Estimates, from a fitted model

Columns: ML-estimated Debye characteristic temperature [K]; ML-estimated total thermal conductivity [W m⁻¹ K⁻¹]; ML-estimated bulk modulus K [GPa]; ML-estimated Young's modulus [gigapascals]
Sn2Mg: 203 30 42.1 43.7
Sr2Pb2Ni(SeO)2: 186 1.2 53 74
TlAlS2: 200 1.1 33.2 40.5
Ho2In15S15: 220 1.2 44.5 54
ZrCo0.5Ni0.75Sb [F-43m, #216]: 344 8 134 184
GdIn2Ni: 244 17 78 98
Y3C2Ge3: 376 12 101 145
Pd0.09Rh0.91: 442 100 253 324
LaCuP2 [Cmme, #67]: 340 13 94 121
MgGeAs2 [I-42d]: 296 8 63 71
PdSTe [P-3m1]: 217 12 61 55
YFeTeAs [P4/nmm, #129]: 251 2.6 62 82
LuFe3B2: 458 14 184 245
Cr7.37Fe1.63Se8: 239 1.6 62 64
Gd2Mg2Ag3SbO9: 354 1.7 121 128
AlReGe: 474 10 189 338
SnNi3N [Pm-3m, #221]: 287 13 169 141
Ba3DyMg2O9: 389 1.8 108 136
Ba2TiFeTe6: 170 0.61 36.4 41.9
Ca2InPbF9: 317 1.1 68 75
C3GeNbZr [Fm-3m, #225]: 540 15 188 298
S0.65Ta0.35: 248 13 55 86
P2Pd2Au: 225 23 133 105
Fe0.59Ni0.41B: 683 14 247 331
BaRu2B2: 310 15 88 133
MgRh2: 323 24 158 144
TiInO: 324 5.7 111 135
Co2Sb: 329 13 144 153
ErMn6As6 [P6/mmm, #191]: 329 3.6 73 125
ZrI4: 113 0.75 11.1 17.2
BePb: 179 34 55 55
Sb2Ir2Pt: 226 12 186 153